Compound  Symmetry  System  Theory  Remark  Ionization energy [eV]
Al2Ge2O7  P21/c  (010) surface, from the bulk band edges  ML-HSE06  -  9.1
GaGeSe3  P-31m  (5-1-42) surface, from the bulk band edges  ML-r2SCAN+rVV10  -  5.9
(0001)-oriented Sr2Zr7O16 surface  R-3, No. 148  from the bulk band edges  ML-r²SCAN  -  6.6
(110)-oriented Ni2WO5 surface  Cmcm, No. 63  from the bulk band edges  ML-HSE06  -  7.3
RhSiTe  Pbca  (010) surface, from the bulk band edges  ML-r²SCAN  -  5.4
Li9V3Te2O10  R-3m  (02-21) surface, from the bulk band edges  ML-HSE06  -  4.9
Ni5Al2O8  C2/m  (60-1) surface, from the bulk band edges  ML-r2SCAN+U  -  5.5
(0001)-oriented TlSmS2 surface  R-3m, No. 166  from the bulk band edges  ML-r2SCAN+rVV10  4f levels left out  4.1
(201)-oriented Ca8NbSiO12 surface  Pm, No. 6  from the bulk band edges  ML-r²SCAN  -  2.5
(0001)-oriented CaTiWO6 surface  P-31c, No. 163  from the bulk band edges  ML-r²SCAN  -  5.8
(010)-oriented Mn2ZrWO8 surface  C2/m, No. 12  from the bulk band edges  ML-r2SCAN+U  -  6.6
(001)-oriented tetragonal inverse spinel magnesium orthostannate surface  -  from the bulk band edges  ML-HSE06  -  7.4
SrAlGeO3(BO3)  R-3, No. 148  (3-2-12)-oriented surface, from the bulk band edges  ML-HSE06  -  8.3
(20-1)-oriented VPS2O10 surface  Cm, No. 8  from the bulk band edges  ML-HSE06  -  10.0
(110)-oriented Ca2Sb2O2Te3 surface  C2/m, No. 12  from the bulk band edges  ML-r²SCAN  -  4.2
(110)-oriented Ba4B6O13 surface  Iba2, No. 45  from the bulk band edges  ML-r²SCAN  -  4.9
(11-20)-oriented MgZn4S5 surface  P3m1, No. 156  from the bulk band edges  ML-r²SCAN  -  6.2
BaO  P63/mmc  (10-12) surface, from the bulk band edges  ML-HSE06  -  3.7
(100)-oriented Sr2ZnGe2O7 melilite surface  -  from the bulk band edges  ML-HSE06  -  8.0
(211)-oriented silver indium diselenide surface  P-4, No. 81  from the bulk band edges  ML-HSE06  -  6.1
Ba2BeTe3  Pnma  (112) surface, from the bulk band edges  ML-r2SCAN+rVV10  -  4.4
Zn2P2O7  C2/m  (010) surface, from the bulk band edges  ML-HSE06  -  8.1
(010)-oriented NaAg4F7 surface  P1, No. 1  from the bulk band edges  ML-HSE06  -  7.5
(100)-oriented CaScF5 surface  P21/c, No. 14  from the bulk band edges  ML-r²SCAN  -  9.3
(3-1-21)-oriented ZnBeSiO4 surface  R3, No. 146  from the bulk band edges  ML-r²SCAN  -  7.9
(20-25)-oriented hafnium(IV) nitride surface  R-3m, No. 166  from the bulk band edges  ML-HSE06  -  4.9
(001)-oriented Sr3Bi2Se6 surface  C2/m, No. 12  from the bulk band edges  ML-r2SCAN+rVV10  -  5.5
Ca2BC2H  Pnma  (210) surface, from the bulk band edges  ML-r²SCAN  -  3.5
(010)-oriented Y2ZnO4 surface  C2/m, No. 12  from the bulk band edges  ML-HSE06  -  6.0
Hf2TiMn9O24  P41212  (210) surface, from the bulk band edges  ML-r²SCAN  -  7.1
(001)-oriented Sr6(O2)7 surface  P-1, No. 2  from the bulk band edges  ML-HSE06  -  5.6
(100)-oriented Sr2Mg3S5 surface  Cmc21, No. 36  from the bulk band edges  ML-r²SCAN  -  5.4